formula	symmetry	system	method	result
MnBiS2I	C2/m	-	ML-r²SCAN shifted to the HSE06 gap	refractive index at 589 nm 3.14
Nb3Mo2Ir	P4/mmm	-	ML-DFT (r2SCAN)	reflectance (550 nm) 65.3 %
AlCu3Si	P21/m	-	ML-DFT (r2SCAN)	Young's modulus 114 GPa
Ca2AuInSe5	Cmc21	at 300 K	ML-DFT (r2SCAN)	median free path (heat carriers) 4.8 nm
URhYO6	P-31c	-	ML-r²SCAN with spin–orbit coupling	valence spin splitting coefficient α 0.0000 eV Å
CdCa2K6Si3O12	P2_1/c	-	ML-DFT (r2SCAN)	volume 15.1 Å³/atom
Ba2MgAu2	C2/m	-	ML-DFT (r2SCAN)	absorption of a small sphere in water (700 to 1350 nm) 6.01 μm²/μm³
AlMoNi2	Fm-3m	(111) surface	ML-DFT (r2SCAN)	tensile surface stress averaged over directions 1.73 N/m